{"compound": "Y2Au on ZnTe(001)", "method": "ML-DFT (r2SCAN)", "interface energy [J/m2]": -0.91}
{"compound": "Li₂MgHfSe₄ (lithium magnesium hafnium selenide)", "space_group": "P2/m", "method": "ML-r2SCAN+rVV10", "remark": "without LO-TO splitting", "top zone-centre optical mode [cm^-1]": 314}
{"compound": "Mg₂TeAu₄S₈O₂", "space_group": "I4₁/a", "method": "ML-DFT (r2SCAN)", "estimated band-gap energy [eV]": 0.92}
{"compound": "Cu₂TiPd₄SnTe₃", "space_group": "P2₁/m", "method": "ML-DFT (r2SCAN)", "formation energy from the elements [eV atom⁻¹]": -0.41}
{"compound": "AgGeSbO₅", "space_group": "C2/c", "system": "Sr-for-Ag substitution (SrAg), in the growth limit that most favours this defect", "method": "ML-r2SCAN with HSE06 band edges", "remark": "further charges may be stable", "midgap formation energy [eV]": 0.09}
{"compound": "Zr₃SnO₈ (zirconium tin oxide)", "space_group": "Ia3̄", "method": "ML-r2SCAN+U", "electron effective mass [m_e]": 0.83}
{"compound": "MgPt electrode on a-HfO₂, interfacial oxygen 4.5 nm⁻²", "method": "ML-DFT (r2SCAN)", "remark": "a learned potential made the glass", "unrelaxed W_sep [J/m2]": 3.85}
{"compound": "CsAs₂Se₃", "space_group": "Pnma", "system": "Br-for-Se substitution (BrSe)", "method": "ML-r2SCAN+rVV10 with HSE06 band edges", "remark": "further charges may be stable", "(+1/0) level relative to the valence band maximum [eV]": 1.25}